Estimates for ideal, clean interfaces

R-3m UO2F2(0001) on R-3m TlBiS2(0001)
functional: surrogate r2SCAN+rVV10
work of interfacial separation: 0.3 J m-2

tetragonal TiH2 (101) grown on lorándite TlAsS2 (001)
functional: surrogate r2SCAN+rVV10
remark: this method failed a lab check: work of separation
work of interfacial separation: 0.8 J m-2

rutile-type RuO2 (100) grown on tetragonal TaAs (001)
functional: surrogate r2SCAN+rVV10
work of interfacial separation: 4.7 J m-2

orthorhombic Zr3AlN (021) grown on monoclinic Nb2Se (001)
functional: surrogate r2SCAN+rVV10
work of interfacial separation: 2.3 J m-2

hexagonal NiAs (10-10) grown on cubic CoAl (111)
functional: surrogate r2SCAN+rVV10
work of interfacial separation: 3.3 J m-2

cubic AlAs (100) grown on tetragonal ZnP2 (001)
functional: surrogate r2SCAN+rVV10
work of interfacial separation: 1 J m-2

Mn5Si3-type Y5Si3 (10-10) grown on cubic LiZn (100)
functional: surrogate r2SCAN+rVV10
work of interfacial separation: 1.7 J m-2

Pb-ended tetragonal perovskite-type PbTiO3 (100)/Y (0001) interface
functional: surrogate r2SCAN+rVV10
remark: this method failed a lab check: a work of adhesion's change between two substrates
work of separation (WoS): 1.9 J m-2

TiSi2 (001) (Fddd) grown on palmierite-type Sr3V2O8 (0001)
functional: surrogate r2SCAN+rVV10
remark: this method failed a lab check: work of separation
work of interfacial separation: 0.9 J m-2

tetragonal NbPd3 (101) grown on rhombohedral SbI3 (01-12)
functional: surrogate r2SCAN+rVV10
remark: this method failed a lab check: work of separation
work of interfacial separation: 2.5 J m-2

tetragonal Mo2N (001) grown on trigonal CaO2H2 (0001)
functional: surrogate r2SCAN+rVV10
remark: this method failed a lab check: work of separation
work of interfacial separation: 0.7 J m-2

P63/mcm Sc5Ge3(0001) on R-3m SmSI(0001)
functional: surrogate r2SCAN+rVV10
remark: this method failed a lab check: work of separation
work of interfacial separation: 1 J m-2